Estimates, from a fitted model

Columns: ML-estimated static dielectric constant; ML-estimated modulus of rigidity [GPa]; ML-estimated enthalpy of formation from the elements [eV/atom]
tetragonal calcium dichromate (#137): 7.0 17 -2.08
NiSeRuO6: 9.9 49 -1.03
Ni0.25Ba0.75CO3: 7.7 27 -2.25
Ta0.68Nb0.32AgO3: 373 72 -2.18
TiSiF5: 6.7 23 -3.25
ordered HoSe1.5S4.5: 9.4 13 -0.81
Cu2SiO4: 7.6 54 -1.79
HfSiSe4: 13.3 22 -1.01
Sn6Sm4Te2N6O7: 19.7 49 -1.59
orthorhombic RbAgS5 (#72): 8.3 9 -0.39
In1.8Rh0.2S3: 21.0 25 -0.69
CaW0.73Mo0.27O4: 10.8 37 -2.75
NbGeYO6: 18.0 71 -2.93
potassium hexafluorocobaltate(III): 6.0 17 -2.74
ZrSe1.96S0.04 (P-3m1): 39.2 24 -1.51
Eu6Zn3Ga2Sn3P12: 16.5 35 -0.84
CaSnSe3O9: 11.6 23 -1.53
K2Cu6O7: 7.8 25 -0.99
KNdSe2O8: 9.8 26 -1.81
NaPdRhO4: 12.5 39 -1.04
Cs3SeF: 9.0 9 -1.90
Er0.99Sr0.01MnO3: 17.2 74 -3.05
BaCS3: 9.4 12 -1.13
KRu2O5: 15.9 43 -1.30
Ag2N4O11: 5.7 6.4 -0.20
Ba4CuTa4O15: 28.9 65 -3.14
Ga0.88In1.12Se3: 11.1 17 -0.72
LiAuMoWO8: 12.4 33 -1.71
EuHO: 12.5 35 -2.14
orthorhombic Bi2Ge0.5Si0.5O5 (#36): 37.0 42 -1.78
Ca2Tl5InH4S12: 17.4 12 -0.60
H8MnO10P2: 6.1 20 -1.67